Predictions of a model fitted to DFT for known or invented materials

At the ML-r2SCAN+rVV10 with HSE06 band edges level, the LaZn5 (10-10)/Ca4Sb2O (001) interface (remark: this method failed a lab check) shows a ΦBn of 0.56 eV.